Machine-learning estimates for materials that may not exist (not first-principles results):

With ML-DFT (r2SCAN), we obtain for a dilute Ba impurity in aluminum a dissolution energy from the elemental solute of 3.25 eV. With ML-DFT (PBEsol), we obtain for orthorhombic SrAg₂Ga (Cmm2, orthorhombic) an estimated bandgap of 0.00 eV.